In place of calculations or measurements, all entries below give a machine-learned model's estimate of what the named method would yield. Some random noise has been added.

With the ML-predicted HSE06 functional, the binding energy (positive if they attract) (between neutral defects) for the Cl–Cr complex (Cl$_{\mathrm{Si}}$–Cr$_{\mathrm{i}}$) in diamond cubic elemental silicon (Fd-3m) works out to 2.0 eV.
The entry for a defect pair of a substitutional Fe impurity and the W interstitial in α-germanium records the ML-predicted HSE06 binding energy (positive if they attract) (between neutral defects) as 2.55 eV.
The value we adopt for the ML-predicted HSE06 E_bind for neutral defects (positive means attraction) of a nitrogen–tellurium defect pair (N(Ge)–Te(Ge)) in diamond-cubic Ge (Fd3̄m) is 2.2 eV.
The table lists the ML-predicted HSE06 E_bind (isolated defects minus complex) for neutral pair from neutral constituents for the complex formed by vanadium at an interstitial site and Ru at an interstitial site in zinc-blende SiGe (ordered alloy) as 0.5 eV.
With the ML-predicted HSE06 functional, the binding energy of the complex for neutral defects (> 0 is attractive) for Cd on Si's site next to interstitial Cl in diamond cubic Si (Fd-3m) works out to about 1.2 eV.
